Surrogate-model predictions

According to ML-r²SCAN+rVV10, Cmcm CsCuO(110)/P42/mnm ZnF2(101) has a work of separation of 0.47 J/m². According to ML-r²SCAN+rVV10, P6422 TaSi2(10-11)/P-3m1 SrZn2P2(0001) (remark: this method failed a lab check: work of separation) has a work of separation of 1.54 J/m². According to ML-r²SCAN+rVV10, P63/mmc Ru(0001) on I4/mcm Mo5Si3(101) has a work of separation of 5.25 J/m². According to ML-r²SCAN+rVV10, Pm-3m TiIr3(100) on F-43m GaAs(100) (remark: this method failed a lab check: work of separation) has a work of separation of 3.78 J/m². According to ML-r²SCAN+rVV10, P63/mmc Hf(0001)/Fd-3m HfMo2(110) has a work of separation of 4.3 J/m². According to ML-r²SCAN+rVV10, Pmn21 Ag3PS4(010)/P-3m1 MgBr2(0001) has a work of separation of 0.21 J/m². At the ML-r²SCAN+rVV10 level, P4/mbm Nb3B2(100) on P63mc CdS(10-10) (remark: this method failed a lab check: work of separation) shows a work of separation of 2.17 J/m². At the ML-r²SCAN+rVV10 level, Fm-3m ThGe(100)/P-4m2 CdZnTe2(100) [zincblende (110)] (remark: this method failed a lab check: work of separation) shows a work of separation of 1.04 J/m².